- La2CuGaSe5 (Cmc21), Br on Se's site, in the growth that favours it most: ML-r²SCAN+rVV10 with HSE06 band edges (remark: further charges may be stable) ΔH_f (E_F = E_VBM + E_g/2) 0.30 eV
- cubic perovskite SrSiO3, silicon-site indium: an ML model of the study of a defect (r²SCAN, against HSE06's band edges, with one trapped carrier's self-interaction removed) (remark: further charges may be stable) E_f(defect) at E_F = (E_V + E_C)/2 for the most favorable chemical potentials -0.76 eV